Read every value below as a machine-learned estimate of what the stated method would give, not as a calculation or measurement. Some random noise has been added.

The surrogate r2SCAN value of the segregation energy per dopant atom for the Sb_Si substitutional defect located at the Si(110)/YB12 boundary (remark: an idealized interface) is -0.45 eV.
The relaxed work of separation (cost per unit area of detaching the film, with the impurity on the more favourable face) for the Cu(111)/Sr-ended cubic perovskite-type SrMoO3(001) junction incorporating 0.20 ML of C (remark: not checked against measurements), according to surrogate r2SCAN, is 1.24 J/m².
When substitutional O next to Br substituting for Si in Si is treated with surrogate HSE06, the neutral-pair binding energy (positive when the pair is more stable than its separate neutral parts) is 2.5 eV.
In the case of a vacancy with two B on neighbouring lattice sites in Ge (Fd-3m) after capturing an interstitial F atom (remark: all defects neutral), the interstitial-to-cluster binding energy from surrogate HSE06 is about 2.7 eV.
For In(101) in contact with orthorhombic perovskite-type LaGaO3(120) across an interface containing 8.8 atoms/nm² of Al (remark: this method failed a lab check: a work of adhesion's change between two substrates), the relaxed work of adhesion at the surrogate r2SCAN+rVV10 level of theory is 1.0 J/m2.
Next is an extra Cr atom between lattice sites and Na on the Si sublattice on neighbouring sites in 3C-SiC, where surrogate HSE06 puts the pair binding energy (neutral charge states, negative if unbound) at 3.7 eV.
Checked the surrogate r2SCAN relaxed work of adhesion for Pd(001) in contact with CdF2(111) (fluorite structure) across an interface containing an amount of N equivalent to 1/2 ML (remark: not checked against measurements) and got 0.4 J/m2.
According to surrogate HSE06, the pair binding energy (energy of the isolated neutral defects minus that of the neutral pair) for the nearest-neighbour configuration of the Re-on-Ge substitution and the Ti_Ge substitutional defect in Ge (Fd-3m) equals 1.2 eV.
We report the surrogate HSE06 binding energy (energy released when two neutral defects form a neutral pair) for an extra Nb atom between lattice sites next to an extra Ag atom between lattice sites in SnO (P4/nmm) as 0.6 eV.
For molybdenum disilicide-type MoSi2(001) coated with NiAl(110), with an amount of C equivalent to 0.80 ML at the boundary (remark: not checked against measurements), the interfacial work of separation (both surfaces relaxed, impurity retained by the one that binds it more strongly) expected from surrogate r2SCAN is about 0.78 J/m2.
The surrogate HSE06 value of the defect-pair binding energy (all species neutral, positive for attraction) for a defect pair in monolayer WSe2 with a single In atom replacing W next to As on the Se sublattice is about 0.80 eV.
Next is the Au_i defect at the interface that Ge(110) forms with Ti (remark: an idealized interface), where surrogate r2SCAN puts the segregation energy per atom (most stable interface position minus a position inside the semiconductor) at -3.7 eV.
The surrogate r2SCAN+rVV10 data give the work of separation (relaxed separated slabs minus the joined interface, per unit area, with the impurity on its preferred side) for the interface between Rh(111) and MnP-type PtSi(011) containing a sheet density of 7.7e14 F atoms per cm² (remark: this method has passed no lab check, and failed one on pairs that react) as 1.1 J/m².
Entry for an extra Ti atom between lattice sites where amorphous Ta0.7Ga0.3O2.2 meets Si(001) (remark: an idealized interface; a learned potential made the glass): surrogate r2SCAN bulk-to-interface segregation energy = -2.50 eV.
In the surrogate r2SCAN description of Nb(110) in contact with BaO-ended cubic perovskite-type BaTiO3(001) across an interface containing 1.4e15 O atoms per square centimetre (remark: not checked against measurements), the relaxed separation work (lower of the values for leaving the impurity on the film or on the substrate) is 0.7 J/m².
In the case of a pair of adjacent defects in SiGe, ordered as zinc blende (the real alloy is random) comprising Ni at a site normally held by Ge and one Bi atom in place of a host Ge atom (remark: all defects neutral), the pair binding energy from surrogate HSE06 is 1.6 eV.
For the bulk-to-interface transfer energy (dopant energy at the best interface site minus that in the semiconductor) of P on the Ge sublattice at the interface between amorphous Ho0.7Si0.3O1.41N0.16 and Ge(001) (remark: an idealized interface; a learned potential made the glass), surrogate r2SCAN yields about -2.0 eV.
